The following values are all machine-learning estimates of the named functional's results, rather than calculations or measurements. Some random noise has been added.

As for a cluster of three Sb and one Al substituted next to a vacancy in Si (Fd-3m), the total neutral-cluster binding energy with estimated HSE06 comes out at 5.71 eV.
The entry for SiGe, ordered as zinc blende (the real alloy is random) with Sr occupying one Ge site sitting right next to Y on the Ge sublattice (remark: all defects neutral) records the estimated HSE06 pair binding energy as about 1.30 eV.
Estimated HSE06 | a vacancy left by a missing C atom with a single In atom replacing Si as its nearest neighbour in 4H-SiC | binding energy (drop in energy from two distant neutral defects to one neutral pair) | about 4.2 eV
According to estimated r2SCAN, the minimum segregation energy (interface minus semiconductor interior, at the most favourable site) for the S interstitial at the plane of contact between Pt2Si (ThH2 type) and Si(110) (remark: an idealized interface) equals about -1.3 eV.
The estimated r2SCAN+rVV10 prediction for the impurity-modified work of separation of V(110) on fluorite-type PbF2(111) with F impurities at 3.3e14 cm⁻² trapped beneath the film (remark: this method failed a lab check: a work of adhesion's change between two substrates) is 1.76 J/m².
The estimated r2SCAN functional places the relaxed adhesion energy (work per area to split the interface, minimized over which surface keeps the impurity) for the interface between Ag(001) and TaSi2(11-21) (C40 structure) containing F at a dose of 7.8e14 cm^-2 (remark: not checked against measurements) at about 0.5 J/m2.
This section concerns a vacant Zr site as a nearest neighbour of the As_Si substitutional defect in ZrSiO4, whose binding energy (neutral pair relative to its separate neutral parts, positive if bound) in estimated HSE06 is 5.04 eV.
Density functional theory with estimated r2SCAN puts the relaxed separation energy per unit area for TiN(001) on B-ended MgB2(0001) (aluminium diboride structure) with C at a coverage of 0.09 ML where the two meet (remark: not checked against measurements) at 1.2 J/m2.
Turning to PtSi(111) (MnP structure) coated with Sn(100), with 0.43 ML of Si at the boundary (remark: not checked against measurements), the estimated r2SCAN impurity-modified work of separation amounts to about 1.1 J/m².
As for Mo(110) on β-gallia-type Ga2O3(100) with 1.1e15 atoms/cm² of F trapped beneath the film (remark: not checked against measurements), the relaxed work of separation with estimated r2SCAN comes out at about 0.21 J/m2.
Density functional theory with estimated r2SCAN puts the dopant segregation energy for the Hf5Ga3 (relaxed from COD 1523286)/SiGe(001) interface with As on a host lattice site (remark: an idealized interface) at about -0.9 eV.
The entry for an interstitial Fe atom at the interface of Si(111) with an overlayer of TiB2 (remark: an idealized interface) records the estimated r2SCAN segregation energy per atom (most stable interface position minus a position inside the semiconductor) as -2.9 eV.
The estimated r2SCAN data give the best-site segregation energy (interface minus semiconductor interior) for interstitial vanadium at an interface site in the TiGe2/SiGe(001) stack (remark: an idealized interface) as about -2.1 eV.
Within estimated HSE06, the pair dissociation energy (energy needed to split the neutral pair into isolated neutral defects) for a complex of the Te_O substitutional defect and one Nb atom in an interstitial position at nearest-neighbour separation in hexagonal La2O3 comes to 0.92 eV.
Here the neutral complex binding energy for Ta at an interstitial site next to the Te_Si substitutional defect in Si is given by estimated HSE06 as 0.8 eV.
For a system consisting of rhombohedral LaAlO3 containing interstitial Nb and the Sc_Al substitutional defect as nearest neighbours, the estimated HSE06 neutral-state binding energy is 0.97 eV.
Question: For Cr(110) on N-ended ε-TaN-type TaN(11-21) with a sheet density of 1.3e15 P atoms per cm² trapped beneath the film (remark: this method has passed no lab check, and failed one on pairs that react), what is the relaxed work of separation (cost per unit area of detaching the film, with the impurity on the more favourable face) in estimated r2SCAN+rVV10? Answer: 1.3 J/m2.
